Estimates for ideal, clean interfaces

## tantalum nitride (10-11) (P-62m) on a ZrMo2 (100) substrate
surrogate r2SCAN+rVV10 results
work of separation (WoS): 4.2 J m-2

## magnesium (0001) deposited on rhenium trioxide-structured rhenium trioxide (110)
surrogate r2SCAN+rVV10 results
remark: this method has passed no lab check, and failed one on pairs that react
interfacial cleavage energy: 2.16 J m-2

## cobalt monogermanide (100) on a hafnium diselenide (0001) substrate
surrogate r2SCAN+rVV10 results
remark: this method failed a lab check: work of separation
work of separation (WoS): 0.56 J m-2

## iron(II,III) oxide (110) on a lanthanum lutetium oxide (001) substrate
surrogate r2SCAN+rVV10 results
remark: this method failed a lab check: work of separation
work of separation (WoS): 2.41 J m-2

## ZnPdF6 (01-12) on a rhombohedral gallium oxide (01-12) substrate
surrogate r2SCAN+rVV10 results
work of separation (WoS): 0.96 J m-2

## rhombohedral molybdenum disulfide (0001) on a zinc hexafluorostannate (01-12) substrate
surrogate r2SCAN+rVV10 results
work of separation (WoS): 0.21 J m-2

## ZrRh3 (111) on a manganese arsenide (10-10) substrate
surrogate r2SCAN+rVV10 results
work of separation (WoS): 2.83 J m-2

## P6/mmm HfB2(0001) on P63mc ZnO(10-10)
surrogate r2SCAN+rVV10 results
remark: this method failed a lab check: work of separation
work of separation (WoS): 3.5 J m-2

## Pbcn V2C(110) on Pnnm RuP2(010)
surrogate r2SCAN+rVV10 results
remark: this method failed a lab check: work of separation
work of separation (WoS): 4.61 J m-2

## LaSb5O12 (10-14) on a trigonal lanthanum oxide (0001) substrate
surrogate r2SCAN+rVV10 results
work of separation (WoS): 1.11 J m-2

## zirconium disilicide (021) on a barium bromide (100) substrate
surrogate r2SCAN+rVV10 results
remark: this method failed a lab check: work of separation
work of separation (WoS): 0.35 J m-2

## ErMg (111) on a hafnium (0001) substrate
surrogate r2SCAN+rVV10 results
work of separation (WoS): 2.79 J m-2

## P63mc PbI2(0001) [4H polytype] on P4/nmm BiOBr(001)
surrogate r2SCAN+rVV10 results
work of separation (WoS): 0.19 J m-2

## niobium arsenide (001) on a CaIn2P2 (0001) substrate
surrogate r2SCAN+rVV10 results
remark: this method failed a lab check: work of separation
work of separation (WoS): 2.86 J m-2

## Immm Nb3B4(101) on Fm-3m Au(110)
surrogate r2SCAN+rVV10 results
work of separation (WoS): 3.5 J m-2

## Nb3Au (110) on a lead sulfide (110) substrate
surrogate r2SCAN+rVV10 results
remark: this method failed a lab check: work of separation
work of separation (WoS): 2.63 J m-2